Machine-learning estimates, not calculations

Compound, Symmetry, System, Functional, Result
monoclinic hafnium oxide, -, manganese at an interstitial site adjacent to niobium incorporated on the hafnium sublattice, ML-predicted HSE06, binding energy (positive if they attract) (Fermi level at the conduction band's bottom) 0.19 eV
3C-SiC, F-43m, As on C's site next to interstitial Co, ML-HSE06, binding energy (positive if they attract) (As_C(+1) + Co_i(+2) → As_C–Co_i(+3)) -1.02 eV
wurtzite aluminum nitride, P63mc, titanium incorporated on the aluminum sublattice adjacent to molybdenum incorporated on the aluminum sublattice, surrogate HSE06, binding energy (positive if they attract) (Mo_Al(0) + Ti_Al(+1) → Mo_Al–Ti_Al(+1)) 0.33 eV
α-alumina, -, sodium at an interstitial site adjacent to silicon incorporated on the aluminum sublattice, surrogate HSE06, binding energy (positive if they attract) (Si_Al(-3) + Na_i(-1) → Si_Al–Na_i(-4)) 1.61 eV
monoclinic zirconia, P21/c, silicon incorporated on the zirconium sublattice adjacent to sodium incorporated on the zirconium sublattice, surrogate HSE06, binding energy (positive if they attract) (between neutral defects) 1.9 eV
carbon (C), Fd-3m, carbon self-interstitial adjacent to bismuth on a lattice site, ML-predicted HSE06, binding energy (positive if they attract) (Fermi level at mid-gap) 2.59 eV
wurtzite gallium nitride, -, chlorine at an interstitial site adjacent to germanium incorporated on the gallium sublattice, ML-estimated HSE06, binding energy (positive if they attract) (Ge_Ga(+1) + Cl_i(-1) → Ge_Ga–Cl_i(0)) 0.59 eV
α-quartz silica, -, beryllium incorporated on the silicon sublattice adjacent to barium incorporated on the silicon sublattice, ML-estimated HSE06, binding energy (positive if they attract) (Ba_Si(+1) + Be_Si(0) → Ba_Si–Be_Si(+1)) 3.75 eV
diamond cubic silicon, Fd-3m, titanium-vacancy complex, surrogate HSE06, binding energy (positive if they attract) (Ti_Si(0) + v_Si(-1) → Ti_Si–v_Si(-1)) 1.4 eV
hexagonal boron nitride, -, silicon incorporated on the nitrogen sublattice adjacent to nitrogen on the boron site, ML-HSE06, binding energy (positive if they attract) (Fermi level at mid-gap) 4.26 eV
hexagonal La2O3, P-3m1, Be on La's site next to Ge on La's site, ML-predicted HSE06, binding energy (positive if they attract) (Be_La(-1) + Ge_La(+1) → Be_La–Ge_La(0)) 0.6 eV
cubic yttrium oxide, -, zirconium incorporated on the yttrium sublattice adjacent to strontium incorporated on the yttrium sublattice, surrogate HSE06, binding energy (positive if they attract) (between neutral defects) 4.97 eV